Estimated by a model fitted to DFT

ZnTe, Ta interstitial in charge state +5, zinc-blende; surrogate r2SCAN; activation energy for migration 1.81 eV
Si (Fd-3m), -2 state of Ga on the Si site paired with a Si vacancy, diamond-cubic; surrogate HSE06; migration barrier 1.33 eV
4H-SiC, vacancy-assisted Cl on C sites (with V_C) [+3]; ML-r2SCAN; diffusion barrier 4.56 eV
HfSiO4 (I41/amd), migration of interstitial Cd, zircon-type, charge 0; ML-predicted HSE06; migration barrier 0.31 eV
NiSi (Pnma), Mo_Si-V_Si pair, orthorhombic; ML-predicted r2SCAN; migration barrier 1.73 eV
GaN (P63mc), Re migration by the vacancy mechanism, wurtzite, on Ga's site, paired with a vacancy of Ga, charge -4; estimated HSE06; migration enthalpy 2.51 eV
ZrSiO4 (I41/amd), Fe_i(+2), zircon-type; estimated r2SCAN; long-range migration barrier 0.5 eV
Al2O3 (R-3c), Li migration by the vacancy mechanism, corundum, on Al's site, paired with a vacancy of Al, charge -5; ML-estimated HSE06; kinetic barrier to long-range diffusion 2.09 eV
hcp Ti, H_Ti with a neighbouring V_Ti; ML-estimated r2SCAN; migration barrier 0.78 eV
SiO2 (P3221), As migration by the interstitial mechanism, α-quartz, charge +3; ML-HSE06; migration barrier 0.57 eV
GaAs (F-43m), Hf interstitial, q = +1, zinc-blende; estimated r2SCAN; hopping barrier for long-range diffusion 1.99 eV
AlN, Ge on interstitial sites, q = -2, wurtzite; ML-predicted HSE06; migration barrier 1.73 eV
La2O3, Re interstitial carrying total charge +1, hexagonal; surrogate HSE06; activation energy for migration 1.61 eV
GeO2 (P3121), Ba migration by the interstitial mechanism, α-quartz, charge +2; ML-estimated r2SCAN; long-range migration barrier 0.43 eV
TiC (Fm-3m), vacancy-mediated Li diffusion, rock-salt, on C's site, paired with a vacancy of C; ML-estimated r2SCAN; migration barrier 4.6 eV
LaAlO3 (R-3c), As migration by the interstitial mechanism, rhombohedral, charge -1; surrogate r2SCAN; long-range migration barrier 1.02 eV
Ge (Fd-3m), substitutional Mo on the Ge sublattice diffusing with a Ge vacancy with charge 0, diamond-cubic; estimated r2SCAN; energy barrier for diffusion (excluding formation) 1.53 eV
BAs (F-43m), Au interstitial with charge -1, zinc-blende; ML-predicted HSE06; activation energy for migration 1.27 eV
rutile TiO2, vacancy-mediated Zn_Ti (V_Ti partner) carrying total charge -6; estimated HSE06; hopping barrier for long-range diffusion 1.52 eV
InGaZnO4 (P2/m), +3 state of diffusing Ta interstitials, ordered crystalline; ML-estimated r2SCAN; migration energy 1.22 eV
polar orthorhombic HfO2, interstitial C atoms with charge +2; ML-HSE06; migration enthalpy 1.19 eV
TiN (Fm-3m), vacancy-mediated Nb diffusion, rock-salt, on N's site, paired with a vacancy of N; ML-estimated r2SCAN; hopping barrier for long-range diffusion 3.92 eV
ZrO2 (P42/nmc), interstitial Ru atoms, q = 0, tetragonal; ML-r2SCAN; activation energy for migration 1.66 eV
ZnS, W on interstitial sites in charge state +1, zinc-blende; surrogate r2SCAN; migration energy 1.08 eV